Within ML-r²SCAN+rVV10, non-crystalline Si56N44 (density 2.428 g/cm³) (remark: a learned potential made the glass) is found to have a formation energy of -0.67 eV/atom. non-crystalline (HfO2)0.509(TiO2)0.335(Al2O3)0.156 was studied in ML-r²SCAN+rVV10 (remark: a learned potential made the glass), where its formation energy equals -3.49 eV/atom. non-crystalline Si83C17 (density 2.224 g/cm³) was studied in ML-r²SCAN+rVV10 (remark: a learned potential made the glass), where its formation energy equals 0.33 eV/atom. a-Fe65Al17B18 (at.%) was studied in ML-DFT (r2SCAN) (remark: a learned potential made the glass), where its formation energy equals -0.04 eV/atom.